{"formula": "Sc21Ti2In15", "sg": "C2/m", "xc": "ML-DFT (r2SCAN)", "cohesive energy per atom with spin-orbit coupling (SOC) [eV/atom]": 3.8}